Rough figures, taken from calculations and perturbed at random.

In the approximate HSE06 description of C substituting for Ge or Si at the Si₀.₇₅Ge₀.₂₅/Si(001) heterointerface (1.69×10¹⁴ per cm²) (remark: the alloy is an ordered stand-in), the solute segregation energy ΔE_seg referenced to a bulk-like site in Si is 0.06 eV.
System: Ga for Si in the film (site 4, with 6 Ti and 2 Si as neighbours) at a contact of amorphous Ti0.50Si0.50 on Si, sample 15; functional: approximate HSE06 + spin-orbit coupling; dopant segregation energy referenced to the bulk: -1.23 eV.
Note on ZrSiSe(001) grown on V₂AlC(0001): work of separation with approximate r2SCAN+rVV10 is 2.48 J m-2.
The approximate r2SCAN functional places the (0/2−) defect level above the top of the valence band for Mg on Al's site next to Sr on La's site in rhombohedral LaAlO3 (R-3c) at about -0.8 eV.
